Surrogate-model predictions

B (01-12) covered by Mo (100) by estimated r2SCAN+rVV10 (remark: this method failed a lab check: work of separation) → W_sep 4.9 J m⁻²
Pd (100) covered by CrB₄ (100) by estimated r2SCAN+rVV10 → W_sep 4.8 J m⁻²